formula & method & remark & effective work function [eV] \\
\hline
a-ZrO2/crystalline Ta3NbC4 interface & ML-r2SCAN & a learned potential made the glass; this method failed a lab check & 3.91 \\
a-ZrO2/crystalline RhW interface & ML-r2SCAN & a learned potential made the glass; this method failed a lab check & 4.23 \\
a-HfO2/largely disordered Sc3Ir interface, with 4.5 interfacial O atoms per nm² & ML-r2SCAN & a learned potential made the glass; this method failed a lab check & 3.45 \\
LuMn on amorphous ZrO2 & ML-r2SCAN & a learned potential made the glass; this method failed a lab check & 3.57 \\
a-Al2O3/crystalline YN interface, with 7 interfacial O atoms per nm² & ML-r2SCAN & a learned potential made the glass; this method failed a lab check & 4.29 \\
a-SiO2/largely disordered Hf3Cu interface & ML-r2SCAN & a learned potential made the glass; this method failed a lab check & 3.67 \\
Y3Sb on amorphous HfSiO4 with 4.5 O/nm² between them & ML-r2SCAN & a learned potential made the glass; this method failed a lab check & 3.70 \\
Mo3Zn on amorphous HfO2 & ML-r2SCAN & a learned potential made the glass; this method failed a lab check & 3.88 \\
ZrCo on amorphous SiO2 & ML-r2SCAN & a learned potential made the glass; this method failed a lab check & 3.52 \\
Al3Cd on amorphous Al2O3 & ML-r2SCAN & a learned potential made the glass; this method failed a lab check & 3.60 \\
a-Al2O3/crystalline MoC interface, with 4.5 interfacial O atoms per nm² & ML-r2SCAN & a learned potential made the glass; this method failed a lab check & 4.53 \\
a-Al2O3/Cd interface, with 4.5 interfacial O atoms per nm² & ML-r2SCAN & a learned potential made the glass; this method failed a lab check & 5.02 \\